Machine-learning estimates, not calculations

* Co(0001) on top of PtSi(011) (MnP structure): ML-estimated r²SCAN+rVV10 (remark: this method has passed no lab check, and failed one on pairs that react) work of separation 3.22 J/m²
* Pnma HfSi(110) on P-6m2 MoP(10-10): ML-estimated r²SCAN+rVV10 work of separation 2.55 J/m²
* tetragonal TiAl(101) deposited on cubic TiIr3(110): ML-estimated r²SCAN+rVV10 work of separation 5.13 J/m²
* hexagonal Tc(10-10) deposited on pyroxene-type BiGaO3(001): ML-estimated r²SCAN+rVV10 (remark: this method failed a lab check: work of separation) work of separation 1.77 J/m²
* trigonal Ag2F(10-10) deposited on tetragonal TiAl3(112): ML-estimated r²SCAN+rVV10 work of separation 2.48 J/m²
* hexagonal WC(10-11) deposited on orthorhombic TcP3(100): ML-estimated r²SCAN+rVV10 (remark: this method failed a lab check: work of separation) work of separation 3.21 J/m²
* trigonal TiSe2(0001) deposited on cubic CaSe(100): ML-estimated r²SCAN+rVV10 (remark: this method failed a lab check: work of separation) work of separation 0.38 J/m²
* hexagonal Pt2Ge(11-21) deposited on cubic VH2(111): ML-estimated r²SCAN+rVV10 work of separation 2.31 J/m²
* rhombohedral Bi2Te3(0001) deposited on monoclinic Cu2SiS3(010): ML-estimated r²SCAN+rVV10 work of separation 0.26 J/m²
* wurtzite-derived Mg2PN3(100) deposited on orthorhombic BaGeO3(001): ML-estimated r²SCAN+rVV10 work of separation 1.16 J/m²
* In(101) on top of ReO3(110) (rhenium trioxide structure): ML-estimated r²SCAN+rVV10 (remark: this method has passed no lab check, and failed one on pairs that react) work of separation 0.83 J/m²
* CuAu(101) on YPO4(100) (zircon structure): ML-estimated r²SCAN+rVV10 (remark: this method failed a lab check: a work of adhesion's change between two substrates) work of separation 0.72 J/m²
* Fm-3m TiN(100) on Immm RbO(001): ML-estimated r²SCAN+rVV10 (remark: this method failed a lab check: work of separation) work of separation 0.29 J/m²
* hexagonal LiPd(10-10) deposited on bcc Na(110): ML-estimated r²SCAN+rVV10 work of separation 1.52 J/m²
* tetragonal TiAl3(112) deposited on monoclinic MoO2(10-1): ML-estimated r²SCAN+rVV10 work of separation 2.77 J/m²
* orthorhombic TiSi(210) deposited on tetragonal TaP(001): ML-estimated r²SCAN+rVV10 work of separation 3.97 J/m²